Mg2Ti3O8 [#186], interstitial Al (Al_i) by an ML model of the study of a defect (r²SCAN, against HSE06's band edges, with one trapped carrier's self-interaction removed) (remark: further charges may be stable) => defect formation energy for a midgap Fermi level, minimized over the allowed atomic chemical potentials -2.72 eV
La2WO6 [#19], H dopant on an O site (H_O), in the growth that favours it most by ML-r²SCAN with HSE06 band edges (remark: further charges may be stable) => defect formation energy E^f for a mid-gap Fermi level -0.31 eV
Cd2ZnTe2Se [#36], F dopant on a Se site (F_Se), in the growth that favours it most by ML-r²SCAN+rVV10 with HSE06 band edges (remark: further charges may be stable) => defect formation energy E^f for a mid-gap Fermi level 1.16 eV
Al2CS [#122], Be dopant on an Al site (Be_Al) by an ML model of the study of a defect (r²SCAN, against HSE06's band edges) (remark: further charges may be stable) => defect formation energy for a midgap Fermi level, minimized over the allowed atomic chemical potentials 2.04 eV
Sr3P14 [#14], N dopant on a P site (N_P), in the growth that favours it most by ML-r²SCAN with HSE06 band edges (remark: further charges may be stable) => defect formation energy E^f for a mid-gap Fermi level 1.40 eV
Cu2CdGeTe2Se2 [#42], Al dopant on a Ge site (Al_Ge), in the growth that favours it most by ML-r²SCAN+rVV10 with HSE06 band edges (remark: further charges may be stable) => defect formation energy E^f for a mid-gap Fermi level 0.48 eV
BaTiO3 [Amm2], interstitial F by an ML model of the study of a defect (r²SCAN, against HSE06's band edges) (remark: further charges may be stable) => defect formation energy for a midgap Fermi level, minimized over the allowed atomic chemical potentials 3.12 eV
W2Te9 [#2], N dopant on a Te site (N_Te), in the growth that favours it most by ML-r²SCAN+rVV10 with HSE06 band edges (remark: further charges may be stable) => defect formation energy E^f for a mid-gap Fermi level 2.98 eV
Li2TaAsO4 [Pmma], Li vacancy by an ML model of the study of a defect (r²SCAN+rVV10, against HSE06's band edges) (remark: further charges may be stable) => defect formation energy for a midgap Fermi level, minimized over the allowed atomic chemical potentials -0.08 eV
ZnInAsTe [#160], Dy dopant on a Zn site (Dy_Zn), in the growth that favours it most by ML-r²SCAN+rVV10 with HSE06 band edges (remark: further charges may be stable) => defect formation energy E^f for a mid-gap Fermi level 1.47 eV
KBaInTe2 [#160], vacancy on the K sublattice (V_K), in the growth that favours it most by ML-r²SCAN with HSE06 band edges (remark: further charges may be stable) => defect formation energy E^f for a mid-gap Fermi level 0.27 eV
Ca3SnO4 [#12], F dopant on an O site (F_O) by an ML model of the study of a defect (r²SCAN, against HSE06's band edges, with one trapped carrier's self-interaction removed) (remark: further charges may be stable) => defect formation energy for a midgap Fermi level, minimized over the allowed atomic chemical potentials 0.98 eV
CsHoCdTe3 [#63], F dopant on a Te site (F_Te), in the growth that favours it most by ML-r²SCAN+rVV10 with HSE06 band edges (remark: further charges may be stable) => defect formation energy E^f for a mid-gap Fermi level 1.55 eV
Tl2HfSe3 [#11], N dopant on a Se site (N_Se), in the growth that favours it most by ML-r²SCAN+rVV10 with HSE06 band edges (remark: further charges may be stable) => defect formation energy E^f for a mid-gap Fermi level 0.63 eV
PtP2 [Pa-3], O on P's site, in the growth that favours it most by ML-r²SCAN with HSE06 band edges (remark: further charges may be stable) => defect formation energy E^f for a mid-gap Fermi level 1.93 eV
Cu2Al2PoSe3 [#5], Al-on-Cu antisite defect (Al_Cu), in the growth that favours it most by ML-r²SCAN with HSE06 band edges (remark: further charges may be stable) => defect formation energy E^f for a mid-gap Fermi level 1.56 eV
Li6Ac2O5(O2) [#2], vacancy on the Li sublattice (V_Li), in the growth that favours it most by ML-r²SCAN with HSE06 band edges (remark: further charges may be stable) => defect formation energy E^f for a mid-gap Fermi level -0.45 eV
Sr9Cu2Zn4O14 [#12], Li dopant on a Sr site (Li_Sr), in the growth that favours it most by ML-r²SCAN with HSE06 band edges (remark: further charges may be stable) => defect formation energy E^f for a mid-gap Fermi level 0.82 eV
Al4SbSiTe3 [#156], Zn dopant on a Sb site (Zn_Sb), in the growth that favours it most by ML-r²SCAN+rVV10 with HSE06 band edges (remark: further charges may be stable) => defect formation energy E^f for a mid-gap Fermi level 1.25 eV
Zn4SeS3 [#160], interstitial Cu (Cu_i) by an ML model of the study of a defect (r²SCAN, against HSE06's band edges) (remark: further charges may be stable) => defect formation energy for a midgap Fermi level, minimized over the allowed atomic chemical potentials 1.55 eV
Ag2ZnSiTe4 [#82], P dopant on a Si site (P_Si), in the growth that favours it most by ML-r²SCAN+rVV10 with HSE06 band edges (remark: further charges may be stable) => defect formation energy E^f for a mid-gap Fermi level 1.33 eV
Ca3V2O8 [#64], native vanadium interstitial, in the growth that favours it most by ML-r²SCAN with HSE06 band edges (remark: further charges may be stable) => defect formation energy E^f for a mid-gap Fermi level 0.59 eV
BaF2 [Fm-3m], S on F's site, in the growth that favours it most by ML-r²SCAN with HSE06 band edges (remark: further charges may be stable) => defect formation energy E^f for a mid-gap Fermi level 3.02 eV
AuAsS [Pca21], Zn on S's site, in the growth that favours it most by ML-r²SCAN+rVV10 with HSE06 band edges (remark: further charges may be stable) => defect formation energy E^f for a mid-gap Fermi level 2.15 eV
V2O5 [#62], La dopant on an O site (La_O) by an ML model of the study of a defect (r²SCAN+rVV10, against HSE06's band edges) (remark: further charges may be stable) => defect formation energy for a midgap Fermi level, minimized over the allowed atomic chemical potentials 2.22 eV
Al4Sb3P [P-43m], interstitial H, in the growth that favours it most by ML-r²SCAN+rVV10 with HSE06 band edges (remark: further charges may be stable) => defect formation energy E^f for a mid-gap Fermi level 1.66 eV
PbTiO3 [#99], Co dopant on a Ti site (Co_Ti), in the growth that favours it most by ML-r²SCAN with HSE06 band edges (remark: further charges may be stable) => defect formation energy E^f for a mid-gap Fermi level 0.12 eV
SrMoO4 [I41/a], interstitial H, in the growth that favours it most by ML-r²SCAN with HSE06 band edges (remark: further charges may be stable) => defect formation energy E^f for a mid-gap Fermi level 0.68 eV
MgTe2O5 [#60], Ba dopant on an O site (Ba_O), in the growth that favours it most by ML-r²SCAN with HSE06 band edges (remark: further charges may be stable) => defect formation energy E^f for a mid-gap Fermi level 4.70 eV
MgZn3Se4 [#215], Ni dopant on a Mg site (Ni_Mg) by an ML model of the study of a defect (r²SCAN, against HSE06's band edges) (remark: further charges may be stable) => defect formation energy for a midgap Fermi level, minimized over the allowed atomic chemical potentials 0.45 eV
NiSnO3 [#9], native Ni interstitial (Ni_i), in the growth that favours it most by ML-r²SCAN with HSE06 band edges (remark: further charges may be stable) => defect formation energy E^f for a mid-gap Fermi level 0.18 eV